Within ML-r²SCAN+rVV10, C10H13Cl2N3O4 (space group P-1) is found to have an atomisation energy per atom of 4.60 eV per atom.